Surrogate-model predictions

| compound | space group | case | functional | binding energy evaluated at mid-gap [eV] |
|---|---|---|---|---|
| monoclinic HfO2 | P21/c | In on Hf's site next to P on O's site | ML-estimated HSE06 | 0.23 |